Output of a DFT surrogate for known or invented materials (not calculations).

RuAl(110) on a TaN(10−11) (ε-TaN type) substrate was studied in ML-r2SCAN+rVV10 (remark: this method failed a lab check), where its W_sep equals 3.52 J/m².

Ta(110) on NbN(110) (rock salt structure) was studied in ML-r2SCAN+rVV10 (remark: this method failed a lab check), where its W_sep equals 4.43 J/m².

Within ML-r2SCAN+rVV10, W(110) on PbO(001) (litharge structure) (remark: this method failed a lab check) is found to have a W_sep of 1.06 J/m².

Ag(001) on a MgB-terminated aluminium diboride-type MgB2(10−14) substrate was studied in ML-r2SCAN+rVV10 (remark: this method failed a lab check), where its W_sep equals 1.88 J/m².

Ag(001) on NbB(111) (CrB structure) was studied in ML-r2SCAN+rVV10 (remark: this method failed a lab check), where its W_sep equals 2.50 J/m².

Within ML-r2SCAN+rVV10, Tl(0001) on a rock salt-type KCl(001) substrate (remark: this method failed a lab check) is found to have a W_sep of 0.24 J/m².

Ru(0001) on a molybdenum disilicide-type MoSi2(001) substrate was studied in ML-r2SCAN+rVV10 (remark: this method failed a lab check), where its W_sep equals 4.87 J/m².

Within ML-r2SCAN+rVV10, Ni(111) on CaF2(110) (fluorite structure) (remark: this method failed a lab check) is found to have a W_sep of 0.60 J/m².

CuAu(101) on a wurtzite-type ZnO(11−20) substrate was studied in ML-r2SCAN+rVV10 (remark: this method failed a lab check), where its W_sep equals 1.24 J/m².

Within ML-r2SCAN+rVV10, Rh(111) on a CrB-type YSi(010) substrate (remark: this method failed a lab check) is found to have a W_sep of 3.70 J/m².

Within ML-r2SCAN+rVV10, W(110) on a rhenium diboride-type ReB2(10−10) substrate (remark: this method failed a lab check) is found to have a W_sep of 5.77 J/m².

Within ML-r2SCAN+rVV10, Cd(0001) on VC(001) (rock salt structure) (remark: this method failed a lab check) is found to have a W_sep of 1.07 J/m².

Pd(001) on a N-terminated ε-Fe2N-type Ta2N(11−21) substrate was studied in ML-r2SCAN+rVV10 (remark: this method failed a lab check), where its W_sep equals 3.17 J/m².

Within ML-r2SCAN+rVV10, V(110) on a wurtzite-type ZnO(10−10) substrate (remark: this method failed a lab check) is found to have a W_sep of 2.92 J/m².

Pb(111) on a fluorite-type NiSi2(111) substrate was studied in ML-r2SCAN+rVV10 (remark: this method failed a lab check), where its W_sep equals 1.18 J/m².

Within ML-r2SCAN+rVV10, Au(111) on a fluorite-type BaF2(110) substrate (remark: this method failed a lab check) is found to have a W_sep of 0.38 J/m².

Within ML-r2SCAN+rVV10, CuPd(110) on a HfO2(110) (polar orthorhombic hafnia type) substrate (remark: this method failed a lab check) is found to have a W_sep of 1.65 J/m².

V(110) on a MnP-type IrSi(011) substrate was studied in ML-r2SCAN+rVV10 (remark: this method failed a lab check), where its W_sep equals 4.67 J/m².

Within ML-r2SCAN+rVV10, Sc(0001) on C-ended WC(0001) (tungsten carbide structure) (remark: this method failed a lab check) is found to have a W_sep of 6.26 J/m².

Within ML-r2SCAN+rVV10, Al3Sc(111) on a rock salt-type VN(001) substrate (remark: this method failed a lab check) is found to have a W_sep of 1.66 J/m².

Within ML-r2SCAN+rVV10, Fe(110) on a W-terminated CuAl2-type W2B(001) substrate (remark: this method failed a lab check) is found to have a W_sep of 5.48 J/m².

Within ML-r2SCAN+rVV10, In(101) on a TiAl-terminated antiperovskite-type Ti3AlC(111) substrate (remark: this method failed a lab check) is found to have a W_sep of 2.60 J/m².

Within ML-r2SCAN+rVV10, La(111) on a Sr-terminated orthorhombic perovskite-type SrZrO3(101) substrate (remark: this method failed a lab check) is found to have a W_sep of 1.25 J/m².

Within ML-r2SCAN+rVV10, Na(110) on a Ti-terminated aluminium diboride-type TiB2(0001) substrate (remark: this method failed a lab check) is found to have a W_sep of 1.44 J/m².

Within ML-r2SCAN+rVV10, Ni(001) on a MnP-type PtSi(011) substrate (remark: this method failed a lab check) is found to have a W_sep of 3.62 J/m².

Within ML-r2SCAN+rVV10, In(101) on a matlockite-type BiOCl(001) substrate (remark: this method failed a lab check) is found to have a W_sep of 0.30 J/m².

Sb(0001) on a thortveitite-type Y2Si2O7(110) substrate was studied in ML-r2SCAN+rVV10 (remark: this method failed a lab check), where its W_sep equals 0.35 J/m².

In(101) on Pt2Si(112) (ThH2 structure) was studied in ML-r2SCAN+rVV10 (remark: this method failed a lab check), where its W_sep equals 2.07 J/m².

Pd(111) on a TaN-terminated ε-Fe2N-type Ta2N(−12−11) substrate was studied in ML-r2SCAN+rVV10 (remark: this method failed a lab check), where its W_sep equals 4.59 J/m².

Al(001) on a rock salt-type ZrN(001) substrate was studied in ML-r2SCAN+rVV10 (remark: this method failed a lab check), where its W_sep equals 1.85 J/m².

Within ML-r2SCAN+rVV10, Pb(111) on In2O3(01−12) (corundum structure) (remark: this method failed a lab check) is found to have a W_sep of 1.03 J/m².

Within ML-r2SCAN+rVV10, Cr(110) on B-ended MgB2(0001) (aluminium diboride structure) (remark: this method failed a lab check) is found to have a W_sep of 5.83 J/m².